Machine-learning estimates:

orthorhombic ZrPtGe (001)/tetragonal ThSiO₄ (110), fit 3 was studied in ML-r²SCAN+rVV10 with HSE06 band edges (remark: this method failed a lab check), where its barrier height ΦBn equals 2.22 eV.

Within ML-r²SCAN+U, CsBa₃CuH₃O₄ in Pma2, #28 is found to have a formation energy per atom of -1.72 eV per atom.

Within ML-HSE06 + SOC, a Mg₀.₈₇₅Cd₀.₁₂₅S/AlP₀.₃₇₅As₀.₆₂₅ heterostructure, strained to GaAs (001) (remark: this method failed a lab check) is found to have a CBM of the second layer relative to the first layer of -0.20 eV.

NaMnF₄ in P2₁/c, #14 was studied in ML-r²SCAN+U, where its shear elastic modulus equals 24.4 GPa.